These calculated values have been blurred a little, so none is exact

monoclinic zirconium(IV) oxide [P2_1/c], Nb-Ge pair (Nb_Zr–Ge_Zr) / approximate HSE06 hybrid DFT / binding energy Eb (Ge_Zr′′ + Nb_Zr• -> (Ge_Zr–Nb_Zr)′, positive if bound) 0.5 eV